Provenance: each value below was estimated by a machine-learned model emulating the named method, and none was calculated or measured. Some random noise has been added.

The complex binding energy (sum of the two neutral formation energies minus that of the neutral pair) obtained with ML-predicted HSE06 for ZrSiO4 (I41/amd) with one Mg atom in place of a host Zr atom sitting right next to a single Cr atom replacing Si is about 3.0 eV.
Q: What is the ML-predicted HSE06 binding energy (cost of moving the two defects far apart, all species neutral) for a pair of adjacent defects in Ge (Fd-3m) comprising substitutional Na and Ru on the Ge sublattice? A: 1.7 eV.
The value we adopt for the ML-predicted r2SCAN interface segregation energy (lowest-energy interface site minus semiconductor bulk site) of the Ge-on-Si substitution at an interface site in the Er5Si3/Si(111) stack (remark: an idealized interface) is 0.2 eV.
In the case of the Au(111)/Ti-ended Ti2SC(0001) (211 MAX structure) junction incorporating O at a coverage of 2/3 ML (remark: this method has passed no lab check, and failed one on pairs that react), the relaxed work of adhesion from ML-predicted r2SCAN+rVV10 is 0.4 J/m².
Our ML-predicted r2SCAN estimate of the relaxed work of separation (cost per unit area of detaching the film, with the impurity on the more favourable face) for an overlayer of Ni(111) on RuO2(100) (rutile structure) with Cl at a dose of 5.4e14 cm^-2 at the buried interface (remark: not checked against measurements) is 0.5 J/m2.
When one W atom in an interstitial position where Sc meets Si(001) (remark: an idealized interface) is treated with ML-predicted r2SCAN, the minimum segregation energy (interface minus semiconductor interior, at the most favourable site) is -2.50 eV.
With the ML-predicted HSE06 functional, the interstitial trapping energy for the complex formed when the Pt_i defect joins a complex of one vacancy and one In on adjoining lattice sites in Ge (Fd-3m) (remark: all defects neutral) works out to 3.6 eV.
With ML-predicted r2SCAN, the interfacial work of separation for the Au(001)/rutile-type GeO2(100) interface with 2.6 atoms of C per square nanometre (remark: not checked against measurements) is 0.0 J/m2.
For an interface between Ti5Sn3 (relaxed from COD 1541129) and Si(001) containing Ge on a host lattice site (remark: an idealized interface), the ML-predicted r2SCAN solute segregation energy (energy with the dopant at its preferred interface site less that with it in the semiconductor) is about -0.09 eV.
For K(110) deposited over H at an areal density of 9.2 nm^-2 on C-ended ζ-Fe2N-type W2C(110) (remark: this method has passed no lab check, and failed one on pairs that react), we find the ML-predicted r2SCAN+rVV10 relaxed work of adhesion to be about 1.6 J/m².
Note that the ML-predicted HSE06 association energy (energy released on pairing, with all species neutral) for a complex of the Cr_Hf substitutional defect and Cu occupying one Hf site at nearest-neighbour separation in monoclinic HfO2 is 1.95 eV.
For the nearest-neighbour configuration of interstitial Au and one Li atom in place of a host Ge atom in SiGe, ordered as zinc blende (the real alloy is random), the binding energy (separated minus paired, all defects neutral) at the ML-predicted HSE06 level of theory is 3.2 eV.
Turning to a vacant site bordered by one As and two Be in substitutional positions in Ge (Fd-3m), the ML-predicted HSE06 vacancy-dopant cluster binding energy (amount by which the neutral cluster lies below all its isolated neutral parts) amounts to 2.7 eV.
